Estimates, from a fitted model

Columns: ML-estimated hardness [gigapascals]; ML-estimated Debye temperature θ_D [K]
SrLiScS3 | 2.84 372
Zr0.9Ta0.1C | 26.5 688
Ta0.32Co0.68N | 11.1 459
Mn5Pb3 | 2.33 206
Cu0.05As0.76P1.14Te2.9 | 1.47 169
SmMg2Si2 | 5.0 421
Co0.99Cd0.01Cl2 | 1.40 213
NbH6NO4 | 1.37 387